Machine-learning estimates, not calculations

fluorite-type calcium fluoride [Fm-3m, no. 225], migration of the Se_F–V_F pair, charge state 0 | ML-r2SCAN | migration barrier 2.03 eV
θ-aluminium oxide, (Br_O + Ti_Al) complex | ML-predicted HSE06 (remark: shallow levels aren't counted) | charge-state transition level (+1/+2) referenced to the VBM 2.92 eV
rhombohedral yttrium oxyfluoride [R-3m, no. 166], interstitial vanadium diffusion, charge state 0 | ML-estimated r2SCAN | migration barrier 2 eV
monoclinic ZrO2 [P21/c], P on O's site next to interstitial Cr | surrogate HSE06 | Eb for neutral pair from neutral constituents (> 0 is attractive) 2.47 eV
Sc2O3 [Ia-3], Sb migration by the interstitial mechanism, bixbyite, charge +3 | surrogate r2SCAN | migration barrier 1.83 eV
β-gallia [C2/m, no. 12], migration of the C_Ga–V_Ga pair, charge state -2 | ML-r2SCAN | migration barrier 2.74 eV
alpha-quartz SiO2 [P3221], F on O's site next to Fe on Si's site | ML-estimated HSE06 | Eb for F_O^{+1} + Fe_Si^{-1} → (F_O-Fe_Si)^{0} (> 0 is attractive) 2.25 eV
ZrSiO4 [I41/amd], Ta migration by the interstitial mechanism, zircon-type, charge +2 | ML-predicted r2SCAN | migration barrier 0.41 eV
BN (boron nitride) [F-43m, no. 216], (Al_B + O_i) complex | ML-estimated HSE06 (remark: shallow levels aren't counted) | charge-state transition level (-2/0) referenced to the VBM 3.99 eV
zinc-blende aluminum arsenide [F-43m, no. 216], migration of the Nb_Al–V_Al pair, charge state -1 | ML-predicted r2SCAN | migration barrier 2.13 eV
monoclinic hafnium dioxide, (Ba_Hf + Re_Hf) complex | ML-predicted HSE06 | Eb for Ba_Hf^{-2} + Re_Hf^{+3} → (Ba_Hf-Re_Hf)^{+1} (> 0 is attractive) 1.8 eV
wurtzite aluminum nitride [P6_3mc, no. 186], (Mo_Al + Li_i) complex | ML-HSE06 | Eb for Fermi level in the middle of the gap (> 0 is attractive) -0.2 eV
bixbyite indium sesquioxide [Ia-3, no. 206], (As_In + Zr_In) complex | surrogate HSE06 | Eb for Fermi level at the host's own trapped hole's level (> 0 is attractive) -0.44 eV
zinc-blende ZnTe, (As_Te + Ni_Zn) complex | surrogate HSE06 | Eb for As_Te^{0} + Ni_Zn^{0} → (As_Te-Ni_Zn)^{0} (> 0 is attractive) 0.24 eV
diamond cubic silicon, (Cr_i + Si_i) complex | estimated HSE06 (remark: shallow levels aren't counted) | charge-state transition level (0/+1) referenced to the VBM 0.42 eV
cubic indium(III) phosphide [F-43m, no. 216], (Ga_P + V_In) complex | ML-predicted HSE06 | Eb for Ga_P^{+2} + V_In^{0} → (Ga_P-V_In)^{+2} (> 0 is attractive) 3.56 eV